1. HfS2 (P-3m1, #164), scandium at the hafnium position: ML-r2SCAN+rVV10 with HSE06 band edges (remark: further charges may be stable) (-1/0) defect level above the top of the valence band 0.0 eV
2. NbVO5 (I-4): ML-r2SCAN meta-GGA direction-averaged phonon thermal conductivity of the isotopically pure crystal at 300 K from the Boltzmann transport equation with r2SCAN 4 W m⁻¹ K⁻¹
3. a-Hf-Y-O-N (cation ratio Hf:Y = 80:20, N/(N+O) = 0.4): ML-r2SCAN+rVV10 (remark: a learned potential made the glass) E_form -2.9 eV per atom
4. HgAu4Ge2S7 (Cc): ML-r2SCAN meta-GGA high-frequency dielectric constant ε_∞ (r2SCAN) 7.2
5. Y4InN5 (C2/m, #12): ML-r2SCAN meta-GGA rigidity modulus 112 GPa
6. KCuNpS3 (Cmcm, #63), sulfur-on-potassium antisite defect: ML-DD-RSH-CAM (remark: further charges may be stable) (-1/0) defect level above the top of the valence band 1.3 eV
7. Eu2SeS (Ima2, #46): ML-r2SCAN+rVV10 incompressibility 52 GPa
8. a-Ga–Ge–Sb–S (18 at.% Ga, 52 at.% Ge, 4 at.% Sb and 26 at.% S): ML-HSE06 hybrid DFT (remark: a learned potential made the glass) predicted gap without tail states 1.7 eV
9. Y3Pd4Zr4 (Fm-3m, #225): ML-r2SCAN meta-GGA ΔH_f -0.5 eV per atom
10. Mn (I-43m, #217), dilute Hf impurity: ML-r2SCAN meta-GGA impurity solution energy relative to its pure element -0.2 eV
11. InAs–GaP0.1875As0.8125 heterointerface, pseudomorphic on GaAs(110): ML-HSE06 + SOC (remark: this method failed a lab check) ΔE_c (second layer relative to the first layer) 0.6 eV
12. NB13C2 (Imma, #74): ML-r2SCAN meta-GGA m_e* 0.8 m0
13. Ba0.5Sr0.5TiO3/PbSnO3 on SrHf0.25Zr0.75O3(001): an ML model of a dielectric-dependent hybrid + SOC (remark: this method failed a lab check) ΔE_c (second layer relative to the first layer) 0.1 eV
14. La2CuAsS5 (Cmc2_1, #36): ML-r2SCAN+rVV10 (remark: without LO-TO splitting) highest phonon wavenumber at q = 0 (without LO–TO splitting) 340 cm^-1
15. Rh (P6_3/mmc, #194), dilute Nb impurity: ML-r2SCAN meta-GGA impurity solution energy relative to its pure element -2.0 eV
16. Cd3Al8RhO16 (Cm, #8): ML-PBE0 ΔH_f -2.6 eV per atom